## Pd2Si/AlGaN2(0001) interface
ML-DFT (r2SCAN) results
specific interface energy γ_i: 1.7 J m-2

## ZrIr3 on H-terminated diamond(001)
ML-DFT (r2SCAN) results
specific interface energy γ_i: 2.5 J m-2

## Mo2N/Si(001) interface, with interfacial S
ML-DFT (r2SCAN) results
specific interface energy γ_i: 0.8 J m-2

## MgRh/Si(110) interface
ML-DFT (r2SCAN) results
specific interface energy γ_i: -1.0 J m-2

## RhO2/β-Ga2O3(-201) interface
ML-DFT (r2SCAN) results
specific interface energy γ_i: 1.8 J m-2

## Au2Bi/GaN(000-1) interface
ML-DFT (r2SCAN) results
specific interface energy γ_i: 1.1 J m-2

## ZrCr2/Si(110) interface
ML-DFT (r2SCAN) results
specific interface energy γ_i: -0.3 J m-2

## Pd5B2 on InAlAs2(110)
ML-DFT (r2SCAN) results
specific interface energy γ_i: 0.4 J m-2

## ReSi/AlGaN2(0001) interface
ML-DFT (r2SCAN) results
specific interface energy γ_i: 1.5 J m-2

## Ta2Co/GaSb(110) interface
ML-DFT (r2SCAN) results
specific interface energy γ_i: 0.9 J m-2

## ScPt/CdSe(000-1) interface
ML-DFT (r2SCAN) results
specific interface energy γ_i: -0.4 J m-2

## Pd5In3/Si(110) interface
ML-DFT (r2SCAN) results
specific interface energy γ_i: 0.3 J m-2

## Cu2As/c-BN(001) interface
ML-DFT (r2SCAN) results
specific interface energy γ_i: 4.5 J m-2

## CuAl/SiGe(001) interface
ML-DFT (r2SCAN) results
specific interface energy γ_i: 1.1 J m-2

## VN/6H-SiC(000-1) interface
ML-DFT (r2SCAN) results
specific interface energy γ_i: 0.5 J m-2

## TaC/SiGe(001) interface
ML-DFT (r2SCAN) results
specific interface energy γ_i: 1.4 J m-2

## HfB2/O-terminated diamond(110) interface
ML-DFT (r2SCAN) results
specific interface energy γ_i: -2.1 J m-2

## ScRu on ZnO(10-10)
ML-DFT (r2SCAN) results
specific interface energy γ_i: -2.4 J m-2

## V2C/AlSb(001) interface
ML-DFT (r2SCAN) results
specific interface energy γ_i: 1.5 J m-2

## NiAs2/CdSe(000-1) interface
ML-DFT (r2SCAN) results
specific interface energy γ_i: 1.0 J m-2

## NbB2/InAs(001) interface
ML-DFT (r2SCAN) results
specific interface energy γ_i: 1.4 J m-2

## Pd2Ge/BAs(001) interface
ML-DFT (r2SCAN) results
specific interface energy γ_i: 0.9 J m-2

## Pd2Si on β-Ga2O3(-201)
ML-DFT (r2SCAN) results
specific interface energy γ_i: 0.4 J m-2

## Nb4N5/β-Ga2O3(001) interface
ML-DFT (r2SCAN) results
specific interface energy γ_i: 0.8 J m-2